Properties predicted by machine learning for possibly hypothetical materials (not first-principles results):

MgIn2Te4 (I-4), neutral Te vacancy; ML-r²SCAN+rVV10; total magnetic moment change ΔM upon vacancy formation: -0.001 Bohr magnetons
B₂Ir₅MnSn₂ (#127), neutral manganese monovacancy (V_Mn); ML-DFT-r2SCAN; total magnetic moment change ΔM upon vacancy formation: 3.876 Bohr magnetons
SrSc4NiAu2 (P4/mmm), neutral Sc vacancy; ML-DFT-r2SCAN; total magnetic moment change ΔM upon vacancy formation: 0.001 Bohr magnetons
Cl₆ZnZr (#163), neutral chlorine monovacancy (V_Cl); ML-r²SCAN+rVV10; total magnetic moment change ΔM upon vacancy formation: 1.036 Bohr magnetons
gadolinium tantalate (GdTaO₄) (#52), neutral oxygen monovacancy (V_O); ML-r²SCAN0; total magnetic moment change ΔM upon vacancy formation: 0.002 Bohr magnetons
Ca₅S₄ (#87), neutral sulfur monovacancy (V_S); ML-r²SCAN+rVV10; total magnetic moment change ΔM upon vacancy formation: 0.001 Bohr magnetons
Hf₂O₆Pb (#60), neutral oxygen monovacancy (V_O); ML-DFT-HSE06; total magnetic moment change ΔM upon vacancy formation: 0.001 Bohr magnetons
Bi₄P₂Se₃ (#164), neutral selenium monovacancy (V_Se); ML-r²SCAN+rVV10; total magnetic moment change ΔM upon vacancy formation: 0.000 Bohr magnetons
N₂Si₃ (#167), neutral nitrogen monovacancy (V_N); ML-DFT-r2SCAN; total magnetic moment change ΔM upon vacancy formation: 0.295 Bohr magnetons
Al₂CuHf₅ (#140), neutral hafnium monovacancy (V_Hf); ML-DFT-r2SCAN; total magnetic moment change ΔM upon vacancy formation: -0.002 Bohr magnetons
Ga₂SnTe (#122), neutral tellurium monovacancy (V_Te); ML-r²SCAN+rVV10; total magnetic moment change ΔM upon vacancy formation: -0.001 Bohr magnetons
Mg₁₁N₂S₂₃Sr₁₃ (#6), neutral strontium monovacancy (V_Sr); ML-DFT-r2SCAN; total magnetic moment change ΔM upon vacancy formation: 0.018 Bohr magnetons
Co₆Hf₃Zn₅ (#71), neutral cobalt monovacancy (V_Co); ML-DFT-r2SCAN; total magnetic moment change ΔM upon vacancy formation: 0.833 Bohr magnetons
Co₄Ti₃V (#123), neutral titanium monovacancy (v_Ti); ML-DFT-r2SCAN; total magnetic moment change ΔM upon vacancy formation: -0.732 Bohr magnetons
NiZn (#166), neutral nickel monovacancy (V_Ni); ML-DFT-r2SCAN; total magnetic moment change ΔM upon vacancy formation: 0.004 Bohr magnetons
Co₃LiPt₈ (#160), neutral cobalt monovacancy (V_Co); ML-DFT-r2SCAN; total magnetic moment change ΔM upon vacancy formation: -1.817 Bohr magnetons
Cr₃Rh₂Sr₃ (#63), neutral chromium monovacancy (V_Cr); ML-DFT-r2SCAN; total magnetic moment change ΔM upon vacancy formation: 2.920 Bohr magnetons
Ca₂CuRh₂ (#71), neutral calcium monovacancy (V_Ca); ML-DFT-r2SCAN; total magnetic moment change ΔM upon vacancy formation: 0.000 Bohr magnetons
Mn₂O₃Sr (#71), neutral oxygen monovacancy (V_O); ML-DFT-r2SCAN; total magnetic moment change ΔM upon vacancy formation: 0.004 Bohr magnetons
CdMg₂MnS₄ (#121), neutral sulfur monovacancy (V_S); ML-r²SCAN+rVV10; total magnetic moment change ΔM upon vacancy formation: 0.000 Bohr magnetons
SrGe2In2 (Pnma), neutral Ge vacancy; ML-DFT-r2SCAN; total magnetic moment change ΔM upon vacancy formation: -0.004 Bohr magnetons
O₇Se₂Tl₂ (#227), neutral oxygen monovacancy (V_O); ML-DFT-r2SCAN; total magnetic moment change ΔM upon vacancy formation: -0.007 Bohr magnetons
AgS₂Sc (#164), neutral sulfur monovacancy (V_S); ML-DFT-HSE06; total magnetic moment change ΔM upon vacancy formation: 0.000 Bohr magnetons
N₂O₁₁Ti₇ (#1), neutral oxygen monovacancy (V_O); ML-DFT-r2SCAN; total magnetic moment change ΔM upon vacancy formation: 0.005 Bohr magnetons